At the ML-r²SCAN+rVV10 level, amorphous Zn35W31Ge25In9 oxide (remark: a learned potential made the glass) shows a modulus of elasticity in tension of 57 GPa.
At the ML-r²SCAN+rVV10 level, SrPtSb (P-6m2) shows a predicted electronic band gap of 0.00 eV.
At the ML-r²SCAN level, the Ho-Cr-Al compound HoCr4Al8 (P2/m) shows a plasma frequency of 1.79 eV.
According to ML-r²SCAN+rVV10, cubic PbTe(100) covered by cubic YSe(100) (remark: this method failed a lab check) has a work of separation (WoS) of 0.80 J/m2.
According to ML-r²SCAN, Ca2AgGe (P4/mmm) has a plasma frequency of 4.69 eV.
At the ML-HSE level, U2V2O11 (P21/c) shows a static dielectric constant of 9.4.
According to ML-HSE06 + SOC, AlAs0.875P0.125/In0.25Ga0.75As0.625P0.375 on GaP(001) (remark: this method failed a lab check) has a hole barrier from the first layer into the second layer of -0.55 eV.
At the ML-r²SCAN level, the silver telluride Ag3Te2 (P6_3/mmc) shows a shear modulus μ of 9.6 GPa.
According to ML-r²SCAN with HSE06's shift, a-Si26.8Ca16.4O30.1N26.7 (remark: a learned potential made the glass; this method failed a lab check) has a predicted Tauc gap of 4.97 eV.
At the ML-HSE level, a (010) slab of magnesium cadmium fluoride MgCd2F6 (P-1) (from the bulk band edges) shows an E_vac − E_VBM of 9.86 eV.
At the ML-r²SCAN+rVV10 level, C10H18FPSe3 (P-1) shows a ΔHf of -0.20 eV/atom.
According to ML-HSE, SrB5O7F3 (Cmc2_1) has an electronic contribution to the dielectric constant of 2.23.
According to ML-HSE06 + SOC, the junction between GaAs0.8125Sb0.1875 and In0.25Al0.3125Ga0.4375As, (001) orientation, at the in-plane lattice constant of InP (remark: this method failed a lab check) has an electron barrier from the first layer into the second layer of 0.18 eV.
At the ML-r²SCAN on a learned potential's paths level, Mg_i diffusion in magnesium zirconium oxide MgZr2O5 (Cmcm) (ion charge: 2, path: the easiest) shows an Em of 1.30 eV.
At the ML-r²SCAN+U on a learned potential's paths level, V_O migration in sodium nickel cobalt oxide Na4NiCo3O8 (R-3m) (path: the easiest) shows an Em of 1.91 eV.
At the ML-r²SCAN level, Mg5In5Ga2 (C2/m) shows a shear modulus μ of 12.6 GPa.
At the ML-r²SCAN level, a (100) slab of lanthanum aluminum tungsten nitride La2AlWN5 (P2_1/m) shows an E_vac − E_VBM of 4.68 eV.
According to ML-r²SCAN, the Na-Ir-Sn compound Na4Ir7Sn6 (Im-3m) has a predicted electronic band gap of 0.00 eV.
According to ML-r²SCAN, a (2-1-13) slab of zinc hafnium nitride ZnHf6N4 (R3) has a surface energy per unit area of 1.95 J/m2.
According to ML-r²SCAN, the Ba-Mg-Ga compound Ba5MgGa2 (I4/mcm) has a compression modulus of 15.8 GPa.
According to ML-r²SCAN on a learned potential's paths, C migration by the vacancy mechanism in Zr3RhC (Cmcm) (path: the easiest) has an Em of 2.56 eV.
According to ML-r²SCAN, the La-Ni-Zn compound LaNi2Zn5 (Immm) has a r2SCAN plasma frequency of 5.00 eV.
At the ML-r²SCAN+rVV10 with HSE06 band edges level, the trigonal Co2AlSi2(11-20)/orthorhombic GeS(100) interface (remark: this method failed a lab check) shows a ΦBn of 0.87 eV.
According to ML-r²SCAN, a (10-10) slab of Be12CON6 (R-3) has a surface energy per unit area of 1.50 J/m2.
According to ML-r²SCAN, quasi-harmonic to first order, Ti8GeSi7 (P-1) has a r2SCAN-calculated average linear thermal expansivity at T = 300 K of 8.3 10⁻⁶/K.
At the ML-r²SCAN with HSE06 band edges level, Sb on Ge's site in K3Ge(OH)S3·H2O (P-1) (remark: further charges may be stable) shows a (+/0) level relative to the valence band maximum of 2.26 eV.
At the ML-HSE06 + SOC level, the junction between In0.3125Ga0.6875As0.0625Sb0.9375 and In0.0625Al0.375Ga0.5625As, (001) orientation, at the in-plane lattice constant of GaAs0.375P0.625 (remark: this method failed a lab check) shows a hole barrier from the first layer into the second layer of 1.45 eV.
At the ML-r²SCANh level, BaSnZr2O6 (C2/c) shows an electronic contribution to the dielectric constant of 4.09.
According to ML-r²SCAN, W-doped Al at 750 K has a GB segregation free energy of -0.35 eV.
At the ML-r²SCAN+rVV10 with HSE06 band edges level, the H interstitial (H_i) in V2O5 (vanadium pentoxide) (Pmmn) (remark: further charges may be stable) shows a (+/0) level relative to the valence band maximum of 2.65 eV.
According to ML-r²SCAN, a (110) slab of yttrium titanium oxide Y2TiO5 (Cmc2_1) has a surface energy per unit area of 0.90 J/m2.
According to ML-r²SCAN, the lanthanum rhodium copper germanide La2Rh2CuGe3 (Amm2) has a plasma frequency of 3.40 eV.